Estimates for ideal, clean interfaces

bcc W(110)/Hf(0001) stack | ML-predicted r2SCAN+rVV10 | ideal work of separation: 5.06 J/m²